# ML estimates for real and hypothetical materials

tetragonal BaMg4Si3 in P4/mmm, (102) slab by ML-r2SCAN -> WF 3.46 eV
monoclinic Zr3NbGe2C in C2/m, (001) slab by ML-r2SCAN -> WF 3.45 eV